# Output of a DFT surrogate for possibly hypothetical materials (not first-principles results)

When P63/mmc MoTe2(0001) on Amm2 BaTiO3(100) is calculated with ML-r2SCAN+rVV10 with HSE06 band edges, the conduction band offset ΔE_c (positive if lower in BaTiO₃) is -0.34 eV.

When tetragonal zirconia(001) on sodalite-type tetracalcium trialuminate (100) is calculated with ML-r2SCAN+rVV10 with HSE06 band edges, the conduction band offset ΔE_c (positive if lower in Ca₄Al₆O₁₃) is -0.70 eV.

We ran ML-r2SCAN+rVV10 with HSE06 band edges on monoclinic Ga₄GeO₈(001) on cubic strontium sulfide (100) and found that its conduction band offset ΔE_c (positive if lower in SrS) is -1.36 eV.

When rhombohedral KHoS₂(101̄4) on trigonal tin disulfide (0001) is calculated with ML-r2SCAN+rVV10 with HSE06 band edges (remark: 4f levels left out), the conduction band offset ΔE_c (positive if lower in SnS₂) is 2.61 eV.

When cubic silver chloride (100) on trigonal germanium dioxide (101̄0) is calculated with ML-r2SCAN+rVV10 with HSE06 band edges, the conduction band offset ΔE_c (positive if lower in GeO₂) is -0.70 eV.

We ran ML-r2SCAN+rVV10 with HSE06 band edges on tetragonal AlInP₂(001) [zincblende (100)] on cubic silicon(100) and found that its conduction band offset ΔE_c (positive if lower in Si) is 0.50 eV.

We ran ML-r2SCAN+rVV10 with HSE06 band edges on hexagonal potassium arsenide (101̄0) on cubic magnesium stannide (111) and found that its conduction band offset ΔE_c (positive if lower in Mg₂Sn) is -0.26 eV.

When P-421m BaS3(001) on P-4m2 AlInP2(100) [zincblende (110)] is calculated with ML-r2SCAN+rVV10 with HSE06 band edges, the conduction band offset ΔE_c (positive if lower in AlInP₂) is -0.32 eV.

We ran ML-r2SCAN+rVV10 with HSE06 band edges on trirutile magnesium bismuthate (100) on orthorhombic SrCaSn(001), lattice match 3 and found that its conduction band offset ΔE_c (positive if lower in SrCaSn) is -1.47 eV.

We ran ML-r2SCAN+rVV10 with HSE06 band edges on P-3m1 MgBr2(0001) on I4/mmm Cs2HgO2(001) and found that its conduction band offset ΔE_c (positive if lower in Cs₂HgO₂) is -2.13 eV.

We ran ML-r2SCAN+rVV10 with HSE06 band edges on cubic sodium sulfide (110) on hexagonal copper(I) iodide (101̄0) and found that its conduction band offset ΔE_c (positive if lower in CuI) is -0.47 eV.

When cubic strontium oxide (100) on tetragonal lanthanum copper oxyselenide (101) is calculated with ML-r2SCAN+rVV10 with HSE06 band edges, the conduction band offset ΔE_c (positive if lower in LaCuOSe) is 0.56 eV.

We ran ML-r2SCAN+rVV10 with HSE06 band edges on cubic calcium telluride (100) on tetragonal copper gallium sulfide (110), lattice match 2 and found that its conduction band offset ΔE_c (positive if lower in CuGaS₂) is 0.10 eV.

When brownmillerite barium indate (100) on half-Heusler HoAuSn(100) is calculated with ML-r2SCAN+rVV10 with HSE06 band edges (remark: 4f levels left out), the conduction band offset ΔE_c (positive if lower in HoAuSn) is 0.38 eV.

When orthorhombic silver copper sulfide (110) on rhombohedral lanthanum aluminate (011̄2) is calculated with ML-r2SCAN+rVV10 with HSE06 band edges, the conduction band offset ΔE_c (positive if lower in LaAlO₃) is -2.03 eV.

We ran ML-r2SCAN+rVV10 with HSE06 band edges on tetragonal zinc thiogallate (100) on tetragonal Ca₄Sb₂O(001) and found that its conduction band offset ΔE_c (positive if lower in Ca₄Sb₂O) is -0.68 eV.

We ran ML-r2SCAN+rVV10 with HSE06 band edges on silicon carbide (100) [F4̄3m] on orthorhombic bismuth oxysulfide (110) and found that its conduction band offset ΔE_c (positive if lower in Bi₂O₂S) is 1.09 eV.

When zinc-blende beryllium telluride (110) on zircon-type zirconium silicate (100) is calculated with ML-r2SCAN+rVV10 with HSE06 band edges, the conduction band offset ΔE_c (positive if lower in ZrSiO₄) is 0.32 eV.

When tetragonal barium titanate (100) on pyrochlore lanthanum zirconate (110) is calculated with ML-r2SCAN+rVV10 with HSE06 band edges, the conduction band offset ΔE_c (positive if lower in La₂Zr₂O₇) is -1.88 eV.

We ran ML-r2SCAN+rVV10 with HSE06 band edges on tetragonal zirconia(001) on tetragonal Cu₂HgGeS₄(110) and found that its conduction band offset ΔE_c (positive if lower in Cu₂HgGeS₄) is 1.58 eV.

When P21/m Zn3Mo2O9(10-2) on P-3m1 La2O3(0001), fit 2 is calculated with ML-r2SCAN+rVV10 with HSE06 band edges, the conduction band offset ΔE_c (positive if lower in La₂O₃) is -1.43 eV.

When hexagonal SrAs(101̄0) on cubic manganese selenide (100) is calculated with ML-r2SCAN+rVV10 with HSE06 band edges, the conduction band offset ΔE_c (positive if lower in MnSe) is -1.16 eV.

When tetragonal Cu₂CdSiTe₄(001) on cubic thallium bromide (100) is calculated with ML-r2SCAN+rVV10 with HSE06 band edges, the conduction band offset ΔE_c (positive if lower in TlBr) is 0.14 eV.

When orthorhombic CsS(011) on tetragonal Si₃Ge(112) [diamond structure (110)] is calculated with ML-r2SCAN+rVV10 with HSE06 band edges, the conduction band offset ΔE_c (positive if lower in Si₃Ge) is 0.98 eV.